# Estimates from a network trained on simulations for known or invented materials (not simulated directly)

crystal; symmetry; system; functional; remark; result
non-crystalline Si-Li-B-Ba-O (cation ratio Si:Li:B:Ba = 50:20:17:13); -; -; ML-r2SCAN; a learned potential made the glass; static dielectric constant 6.41
Cs4Ni3F10; Cmce; (201) surface; ML-r2SCAN; -; VBM depth below vacuum 4.99 eV